At the ML-r2SCAN level, tetragonal Ca2Rh5GaSn2 [P4/mbm, tetragonal] shows a daylight through a 10 nm film of 29.2 %.
At the ML-r2SCAN level, rhombohedral CaRhPtBi2 [R-3m, rhombohedral] shows a daylight through a 10 nm film of 34.5 %.
According to ML-r2SCAN, Ti6Ga3N2 [P63/mcm] has a daylight through a 10 nm film of 21.9 %.
At the ML-r2SCAN level, Sc2Ir3Si [R-3m] shows a daylight through a 10 nm film of 20.2 %.
At the ML-r2SCAN level, tetragonal Y2ZnS3 [I4/mmm, tetragonal] shows a daylight through a 10 nm film of 63.8 %.
At the ML-r2SCAN level, hexagonal LaCo3P2 [P6/mmm, hexagonal] shows a daylight through a 10 nm film of 26.6 %.
According to ML-r2SCAN, orthorhombic Mo3Rh3O2 [Immm, orthorhombic] has a daylight through a 10 nm film of 12.1 %.
According to ML-r2SCAN, rhombohedral Sr2Mg2Au3 [R-3m, rhombohedral] has a daylight through a 10 nm film of 41.6 %.
According to ML-r2SCAN, rhombohedral Mg4Al3In2Ag3Au4 [R3, rhombohedral] has a daylight through a 10 nm film of 19.2 %.
According to ML-r2SCAN, tetragonal Cu4MgZn5 [P4/mmm, tetragonal] has a daylight through a 10 nm film of 30.7 %.
According to ML-r2SCAN, tetragonal Gd4Zn2GaN5 [P-4, tetragonal] has a daylight through a 10 nm film of 61.9 %.
According to ML-r2SCAN, InNi8 [I4/mmm] has a daylight through a 10 nm film of 23.6 %.
According to ML-r2SCAN, Sr3V2C4 [C2/m] has a daylight through a 10 nm film of 46.0 %.
At the ML-r2SCAN level, orthorhombic Ba2Ga12CuAg2Pd4 [Pmm2, orthorhombic] shows a daylight through a 10 nm film of 21.7 %.
According to ML-r2SCAN, monoclinic Ca3CuGe3 [C2/m, monoclinic] has a daylight through a 10 nm film of 27.4 %.
At the ML-r2SCAN level, orthorhombic Mg12Sc2Ga3Sn9 [Immm, orthorhombic] shows a daylight through a 10 nm film of 13.8 %.
According to ML-r2SCAN, triclinic Sc2Cr3In2AgPd4 [P1, triclinic] has a daylight through a 10 nm film of 27.6 %.
According to ML-r2SCAN, triclinic CaY2Sc2Al [P1, triclinic] has a daylight through a 10 nm film of 30.9 %.
At the ML-r2SCAN level, orthorhombic Ta4Ti5B10Mo6 [Cmmm, orthorhombic] shows a daylight through a 10 nm film of 19.7 %.
At the ML-r2SCAN level, CRuAs [Pnma] shows a daylight through a 10 nm film of 24.7 %.
According to ML-r2SCAN, tetragonal Ba16SnPt8Au7N8 [P4mm, tetragonal] has a daylight through a 10 nm film of 50.2 %.
According to ML-r2SCAN, monoclinic Ba2La5Y5Cr12 [P2/m, monoclinic] has a daylight through a 10 nm film of 27.4 %.
According to ML-r2SCAN, Ti2Y9Au [P4/mmm] has a daylight through a 10 nm film of 29.7 %.
At the ML-r2SCAN level, tetragonal CaScRh2 [P4/mmm, tetragonal] shows a daylight through a 10 nm film of 43.3 %.